Surrogate-model predictions for real and hypothetical materials (not simulated directly).

| formula | symmetry | case | method | surface energy [J/m2] |
|---|---|---|---|---|
| LuMgAlZrO₆ | Cc, #9 | (201) surface plane | ML-DFT (r2SCAN) | 1.47 |